Surrogate-model predictions

With surrogate r2SCAN+rVV10, we obtain for Pm-3m LaCd(110) on Pnma LaGaO3(110) (remark: this method failed a lab check: work of separation) a work of separation of 2.07 J/m².
With surrogate r2SCAN+rVV10, we obtain for a cubic TbHg(100)/trigonal Te(10-10) junction (remark: this method failed a lab check: work of separation) a work of separation of 3.03 J/m².
Calculations on Fd-3m LuIr2(100) on Pm-3m FeNi3(100) with surrogate r2SCAN+rVV10 yield a work of separation of 4.07 J/m².
With surrogate r2SCAN+rVV10, we obtain for an anti-ThCr2Si2-type Gd2BiO2(001)/cubic CuBr(110) junction (remark: this method failed a lab check: work of separation) a work of separation of 2.05 J/m².